Calculated results with some random noise added

approximate HSE06 run on Hf0.5Zr0.5O2 in hafnia's polar orthorhombic form, with Hf and Zr in alternate (001) planes, Y on Hf's site next to a vacancy of O finished: binding energy of the complex formed via Y_Hf(-1) + v_O(+2) → Y_Hf–v_O(+1) = 0.61 eV
approximate HSE06 run on wurtzite AlN, Be_Al substitution beside Be substituting for Al (remark: the host may rearrange around Be_Al–Be_Al(+1)) finished: binding energy for E_F pinned at the valence band's top = 0.9 eV
approximate HSE06 run on beta-Si3N4, one C atom in place of a host Si atom and a single N vacancy on neighbouring sites (remark: C_Si–v_N can rearrange into a lower defect) finished: charge-conserving binding energy for C_Si(0) + v_N(-1) → C_Si–v_N(-1) = 2.14 eV
approximate HSE06 run on 4H-SiC, Mg on Si's site next to a vacancy of C finished: pair binding energy (Mg_Si(-2) + v_C(+2) → Mg_Si–v_C(0)) = 3.08 eV